# Predictions of a model fitted to DFT for materials that may not exist (not first-principles results)

CuPd2O5 (C2/c); ML-HSE06; refraction index 3.20
BeS (R3m); ML-HSE06; refraction index 2.20
MnHfF6 (P-1); ML-HSE06; refraction index 1.433
Cd4ZnSe5 (R3m); ML-r2SCAN and r2SCAN+rVV10; refraction index 2.56
K3AsSe2S2 (P41); ML-HSE06; refraction index 1.97
NaPbBiSe3 (Imm2); ML-HSE06; refraction index 3.57
MnGaLuSe4 (I-4); ML-HSE06; refraction index 2.44
Zr3O3N2 (Cm); ML-HSE06; refraction index 2.26
Ra2SrCaSb2O (Immm); ML-r2SCAN and r2SCAN+rVV10; refraction index 2.79
Na3BaSr2Sb3 (Amm2); ML-r2SCAN+rVV10 and HSE06; refraction index 2.85
Ba8Zn2RuSe2O10 (P4mm); ML-HSE06; refraction index 2.12
LaAlSe3 (C2/c); ML-HSE06; refraction index 2.49
LiSm3Al3AsO12 (P63/mmc); ML-r2SCAN+U and HSE06; refraction index 1.89
HfW2O8 (Pma2); ML-PBEsol+U; refraction index 1.88
Pt35SiS36 (Pmm2); ML-r2SCAN and r2SCAN+rVV10; refraction index 3.64
Sr3Ca2Zr5O15 (Ccc2); ML-r2SCAN; refraction index 2.03
CdSbS2I (C2/m); ML-r2SCAN+rVV10 and PBEsol+U; refraction index 3.01
AgRuF7 (Pnma); ML-HSE06; refraction index 1.74
BiMg2O2(AsO4) (Cmcm); ML-HSE06; refraction index 1.83
BaSeO3 (R3c); ML-r2SCAN, of the electrons alone, at long wavelengths; refraction index 1.85
ScTa3O9 (C2/m); ML-HSE06; refraction index 2.03
CaIn2As2 (P6_3/mmc); ML-r2SCAN; refraction index 3.42
Ce(VO4)F (R3m); ML-HSE06; refraction index 2.07
Na2CdSnSeTe3 (Cm); ML-r2SCAN and r2SCAN+rVV10; refraction index 2.56